Estimates only: a machine-learned model predicted what each named method would give, and no value below is a calculation or measurement. Some random noise has been added.

Question: For the oxygen–carbon complex (O_{i}–C_{i}) in zincblende Si0.5Ge0.5 (F-43m, ordered alloy phase), what is the binding energy E_b (neutral pair from neutral constituents, positive = bound) in ML-estimated HSE06? Answer: 0.41 eV.
The complex binding energy (energy cost of separating the pair) for neutral pair from neutral constituents that ML-estimated HSE06 assigns to Re_Si-Re_Si in Si is 1.3 eV.
Using ML-estimated HSE06, we find that the binding energy of the complex (energy released on pairing) for neutral pair from neutral constituents for the Co interstitial next to a substitutional Bi atom in Si is about 0.4 eV.
In this work, the Eb for neutral defects (positive means attraction) for In on Si's site next to interstitial Hf in zinc-blende SiGe (F-43m, an ordered alloy) at the ML-estimated HSE06 level is 1.6 eV.
Entry for the complex formed when the chromium interstitial joins a complex of one vacancy and three Ge on adjoining lattice sites in Si: ML-estimated HSE06 trap binding energy (last interstitial only, all species neutral, positive if trapped) = about 2.71 eV.
If you need the binding energy of the complex for neutral pair from neutral constituents (energy released on pairing) for the F<sub>Si</sub>-S<sub>i</sub> associate in zincblende Si<sub>0.5</sub>Ge<sub>0.5</sub> (F-43m, cubic, an ordered alloy), ML-estimated HSE06 gives about 2.84 eV.
Applied to Al on Ge's site next to N on Ge's site in diamond-cubic Ge (Fd-3m), ML-estimated HSE06 gives the association energy for neutral defects (positive = bound) as 1.89 eV.
System: the Zn2PV complex in Ge; functional: ML-estimated HSE06; total association energy (energy released when the vacancy and all dopants come together, all species neutral): 3.5 eV.
For a system consisting of a vacancy on the silicon sublattice adjacent to ruthenium at the germanium position in zincblende SiGe (F-43m, #216, an ordered alloy), the ML-estimated HSE06 pairing energy (positive = bound) for neutral pair from neutral constituents is about 2.1 eV.
Note on the complex formed by Zn at the Si position and Pt at the Si position (Zn$_\text{Si}$–Pt$_\text{Si}$) in zinc-blende Si$_{0.5}$Ge$_{0.5}$ (an ordered alloy): pair binding energy for neutral defects (isolated defects minus complex) with ML-estimated HSE06 is 0.3 eV.
Checked the ML-estimated HSE06 total neutral-cluster binding energy for the dopant-decorated vacancy Al2Si2V in diamond-cubic Ge (Fd-3m) and got about 1.0 eV.
For the Al_i-F_i associate in zinc-blende Si0.5Ge0.5 (long-range-ordered alloy), ML-estimated HSE06 gives the binding energy E_b (energy released on pairing) for neutral defects as about 1.59 eV.
